Estimates from a network trained on simulations for real and hypothetical materials:

Within ML-r2SCAN+rVV10, the PtCoO2(01−12)–Na(110) interface (remark: this method failed a lab check) is found to have a work of separation of 1.8 J/m².
Within ML-r2SCAN+rVV10, the NiGe(011)–Au(001) interface (remark: this method failed a lab check) is found to have a work of separation of 2.2 J/m².
Within ML-r2SCAN+rVV10, Sb(0001) on Ca-ended CaZrO3(010) (orthorhombic perovskite structure) (remark: this method failed a lab check) is found to have a work of separation of 0.4 J/m².
Within ML-r2SCAN+rVV10, the MoN(0001)–Tl(0001) interface (remark: this method failed a lab check) is found to have a work of separation of 1.4 J/m².
Within ML-r2SCAN+rVV10, the NbN(001)–Cd(0001) interface (remark: this method failed a lab check) is found to have a work of separation of 1.1 J/m².
Ag(111) on B-ended MoB2(0001) (rhombohedral MoB2 structure) was studied in ML-r2SCAN+rVV10 (remark: this method failed a lab check), where its work of separation equals 2.3 J/m².
Within ML-r2SCAN+rVV10, La(001) on CaMoO4(112) (scheelite structure) (remark: this method failed a lab check) is found to have a work of separation of 2.2 J/m².
the N-terminated MoN(11−20)–Cu3Au(111) interface was studied in ML-r2SCAN+rVV10 (remark: this method failed a lab check), where its work of separation equals 1.4 J/m².